Rough figures, taken from calculations and perturbed at random.

With exchange and correlation described by approximate DFT-HSE06, the pair binding energy for neutral pair from neutral constituents (isolated defects minus complex) for a vacancy of Ga next to a vacancy of Sb in zinc-blende GaSb (F-43m) (remark: v_Sb can rearrange into a lower defect) is about 2.3 eV.
Entry for β-Ga2O3/β-Al1.25Ga0.75O3 on β-Al0.75Ga1.25O3(010): approximate dielectric-dependent hybrid + spin-orbit coupling CBM of the second layer relative to the first layer = 1.22 eV.
The approximate r2SCAN+rVV10 with HSE06 band edges result for the hole barrier height of the Co2MnGa(110)/tetragonal BaTiO3(110) interface (remark: this method failed a lab check: a barrier's change between two metals on one substrate) is about 3.5 eV.
Approximate dielectric-dependent hybrid + spin-orbit coupling VBM of the first layer relative to the second layer for the LaScO3–Sr0.5Pb0.5TiO3 heterointerface, (001) orientation, at the in-plane lattice constant of GdScO3: about -0.91 eV.
At the approximate r2SCAN+rVV10 with HSE06 band edges level, the electron barrier height for the Cu3Ge(001)/Cu2SiSe3(010) interface (remark: this method failed a lab check: a barrier's change between two metals on one substrate) is 0.71 eV.
With exchange and correlation described by approximate DFT-r2SCAN, the impurity energy at the interface relative to the Si interior for the Si/Si0.75Ge0.25(001) heterostructure with Tl replacing an interfacial Ge or Si atom (1.66×10¹⁴ per cm²) (remark: the alloy is an ordered stand-in) is about -0.1 eV.
As for a La atom occupying a Hf lattice site paired with a N atom occupying an O lattice site (La_{Hf}–N_{O}) in ferroelectric orthorhombic hafnium(IV) oxide, the metastable acceptor ionization energy (−/0) with approximate PBE0 comes out at 2.49 eV.
The entry for a F atom occupying an O lattice site paired with a N atom occupying an O lattice site (F_{O}–N_{O}) in zircon (ZrSiO4) records the approximate DFT-HSE06 metastable (3+/4+) defect level below the bottom of the conduction band as 5.7 eV.
